Machine-learning estimates, not calculations

* Fm-3m CoSi2(111) on Pnma NiSi(001): estimated r²SCAN+rVV10 ideal work of separation (W_sep) 2.93 J m⁻²
* hexagonal NdGa2 (10-12) grown on cubic TlCl (100): estimated r²SCAN+rVV10 (remark: this method failed a lab check: work of separation) ideal work of separation (W_sep) 1.09 J m⁻²
* Pnma PdGe(101) on Pm-3m YZn(100): estimated r²SCAN+rVV10 ideal work of separation (W_sep) 3.12 J m⁻²
* Pn-3m Cu2O(111) on P-3m1 HfS2(0001): estimated r²SCAN+rVV10 ideal work of separation (W_sep) 0.74 J m⁻²
* tetragonal Sn (100) grown on rhombohedral NaInSe2 (01-12): estimated r²SCAN+rVV10 (remark: this method failed a lab check: work of separation) ideal work of separation (W_sep) 0.38 J m⁻²
* 4H SiC (11-20) grown on orthorhombic Ca3Ti2O7 (110): estimated r²SCAN+rVV10 ideal work of separation (W_sep) 2.03 J m⁻²
* orthorhombic ZrSi (010) grown on cubic C (100): estimated r²SCAN+rVV10 (remark: this method failed a lab check: work of separation) ideal work of separation (W_sep) 4.92 J m⁻²
* cubic Pb (111) grown on cubic VRh3 (111): estimated r²SCAN+rVV10 ideal work of separation (W_sep) 2.6 J m⁻²
* cubic DyH2 (110) grown on cubic Y2Ti2O7 (110): estimated r²SCAN+rVV10 (remark: this method failed a lab check: work of separation) ideal work of separation (W_sep) 1.44 J m⁻²
* Ca(111) on LaScO3(001) (orthorhombic perovskite structure): estimated r²SCAN+rVV10 (remark: this method failed a lab check: a work of adhesion's change between two substrates) separation work 1.16 J m⁻²
* Ti-ended Ti3SiC2 (0001) (312 MAX structure) with an Ag (001) overlayer: estimated r²SCAN+rVV10 (remark: this method has passed no lab check, and failed one on pairs that react) separation work 3.29 J m⁻²
* Fm-3m LuS(100) on P63/mmc Pm(0001): estimated r²SCAN+rVV10 ideal work of separation (W_sep) 1.61 J m⁻²